# ML estimates (not calculations)

| formula | space group | theory | refractive index extrapolated to infinite wavelength |
|---|---|---|---|
| monoclinic LaKGeS4 | P21 | ML-r2SCAN+rVV10 shifted to the HSE06 gap | 2.19 |
| Na5AtCl4 | C2/m | ML-r2SCAN+rVV10 shifted to the HSE06 gap | 1.70 |
| tetragonal CaCsBr2Cl | I4/mcm | ML-r2SCAN shifted to the HSE06 gap + SOC | 1.71 |
| triclinic Fe3NdBr9Cl3 | P-1 | ML-r2SCAN+rVV10 shifted to the HSE06 gap | 1.96 |
| K2ZrTl2Sn2Te4S6 | P-1 | ML-r2SCAN+rVV10 shifted to the HSE06 gap | 2.78 |
| hexagonal ordered Sr0.25Ca0.75Te | P63/mmc | ML-r2SCAN+rVV10 shifted to the HSE06 gap | 2.40 |
| trigonal CsSbO3 | P-31c | ML-r2SCAN+rVV10 shifted to the HSE06 gap | 1.78 |
| Rb7YNpSiO10 | R-3 | ML-r2SCAN shifted to the HSE06 gap | 1.75 |
| trigonal PtKFrF6 | P312 | ML-r2SCAN shifted to the HSE06 gap | 1.500 |
| cubic BiAg2Cs4SbI12 | Fd-3m | ML-r2SCAN+rVV10 shifted to the HSE06 gap | 2.47 |
| tetragonal Fe2Mg7O9 | P-421c | ML-r2SCAN+U shifted to the HSE06 gap | 1.83 |
| trigonal Ac2O2Te | P-3m1 | ML-r2SCAN shifted to the HSE06 gap | 2.30 |
| orthorhombic Bi2O5S | Pnma | ML-r2SCAN+rVV10 shifted to the HSE06 gap | 2.20 |
| triclinic Cu2Fe2AlB2S7 | P-1 | ML-r2SCAN+rVV10 shifted to the HSE06 gap | 2.83 |
| trigonal Hg2BaTl3F9 | P-3m1 | ML-r2SCAN shifted to the HSE06 gap | 1.77 |
| rhombohedral FeMg2BiO6 | R3 | ML-r2SCAN+U shifted to the HSE06 gap | 2.17 |